Estimates, from a fitted model

ML-estimated lattice constant a [nm]
F-43m DyBiCo: 0.689
Pm-3m Ga3Cu0.93Si0.07N0.9: 0.4205
CaCsI3 (P63/mmc, hexagonal): 0.766
Mn3Cu0.85SiIr0.15 (P213, cubic): 0.705
Hg3IO4P (P213, cubic): 0.825
In2MgO2Se2 (R-3m, rhombohedral): 0.4170
Mn3Cu0.75Co0.25N0.93 (Pm-3m, cubic): 0.3877
HgHo6Se14Si2 (P63, hexagonal): 1.028
Ca0.9Pr0.0053F2.1 (Fm-3m, cubic): 0.5922
CoSi3 (P42/mnm, tetragonal): 0.5388
CuGaGd (P63mc, hexagonal): 0.5834
LiY0.9Er0.1F4 (I41/a, tetragonal): 0.5435
Ba2Ca3Si7 (P-62m, hexagonal): 0.770
Cd2CuPd (Fm-3m, cubic): 0.5174
Sr0.75Ba0.25Fe2As2 (I4/mmm, tetragonal): 0.3966
H6PtRb2 (Fm-3m, cubic): 0.895
P63/mmc BaGeP: 0.5975
F-43m NbCoGeRh: 0.5971
K21O16Tl3W12 (R-3c, rhombohedral): 0.949
Fm-3m MnFeSb: 0.5672
CPd (Pm-3m, cubic): 0.3455
AlCuTm (P63/mmc, hexagonal): 0.6272
F-43m Ti0.85Zr0.15FeCo0.25Sb: 0.649
In0.02Ga0.98 (Im-3m, cubic): 0.865
ClNi6Pb7 (P-6, hexagonal): 0.767
Mo0.4Ir3.6 (Pm-3n, cubic): 0.650
Mo3Sb (Pm-3n, cubic): 0.5370
La3NY (Pm-3m, cubic): 0.4834
CoTa (Fm-3m, cubic): 0.4465
CrKMgO3 (P213, cubic): 0.5524
Ge2Li8Sb (R-3m, rhombohedral): 0.5840
SnO0.1S1.9 (P63/mmc, hexagonal): 0.3922